Machine-learning estimates, not calculations

## o-hafnium dioxide [Pca21], (W_Hf–Mg_Hf) defect complex
surrogate hybrid DFT (HSE06) results
pairing energy for Fermi level at the host's own trapped hole's level (positive = bound): 0.18 eV